It is known that P4/mmm Yb2Ga8Ni has an ML-estimated lattice constant c of 1.704 nm.
The material of interest, R3 Ni1.84Cu0.16ScPO6, has an ML-estimated c lattice parameter of 13.39 Angstrom.
Key facts about LiMn3H6S8Ga24 [R-3]
• ML-estimated lattice parameter c: 1.60 nm